crystal & functional & remark & effective work function [eV] \\
\hline
Ca3Ta on top of a-ZrO2 & ML-DFT (r2SCAN) & a learned potential made the glass; this method failed a lab check & 3.54 \\
crystalline Hf3TaN4 on amorphous Al2O3 with 2 O/nm² between them & ML-DFT (r2SCAN) & a learned potential made the glass; this method failed a lab check & 4.51 \\
crystalline NC on top of a-ZrO2, interfacial oxygen 4.5 nm⁻² & ML-DFT (r2SCAN) & a learned potential made the glass; this method failed a lab check & 4.44 \\
largely disordered CaCr on top of a-ZrO2 & ML-DFT (r2SCAN) & a learned potential made the glass; this method failed a lab check & 3.52 \\
Cr3Mo on top of a-HfO2, interfacial oxygen 7 nm⁻² & ML-DFT (r2SCAN) & a learned potential made the glass; this method failed a lab check & 4.43 \\
CdTi on top of a-ZrO2 & ML-DFT (r2SCAN) & a learned potential made the glass; this method failed a lab check & 3.73 \\
BaZr on top of a-ZrO2, interfacial oxygen 7 nm⁻² & ML-DFT (r2SCAN) & a learned potential made the glass; this method failed a lab check & 3.48 \\
InRu on amorphous HfO2 & ML-DFT (r2SCAN) & a learned potential made the glass; this method failed a lab check & 3.93 \\
IrTc on top of a-ZrO2 & ML-DFT (r2SCAN) & a learned potential made the glass; this method failed a lab check & 4.51 \\
HfSb on top of a-ZrO2, interfacial oxygen 2 nm⁻² & ML-DFT (r2SCAN) & a learned potential made the glass; this method failed a lab check & 3.65 \\
crystalline Ag3Ti on top of a-HfO2, interfacial oxygen 7 nm⁻² & ML-DFT (r2SCAN) & a learned potential made the glass; this method failed a lab check & 4.61 \\
Al3Sr on top of a-HfO2 & ML-DFT (r2SCAN) & a learned potential made the glass; this method failed a lab check & 3.28 \\